Estimates, from a fitted model

Columns: ML-estimated atomic volume [Å³]; ML-estimated formation enthalpy [eV/atom]; ML-estimated thermal conductivity k [W/(m K)]
P21/c NdHSeO5 is 12.66 -1.98 1.67
CdH4C2Br2N4 is 14.33 -0.18 1.11
Gd0.9Zr0.1Mn12 is 13.76 -0.07 5.2
NbLa2Sn is 29.0 -0.49 4.02
Ba3Al8FeSi6 is 21.3 -0.37 3.98
Ca3AlSe4Br (Pnma, no. 62) is 26.6 -1.94 1.02
Sb2Pb3S6 is 25.4 -0.40 0.79
KBa4Ca9Ga3N12 is 18.41 -0.90 1.75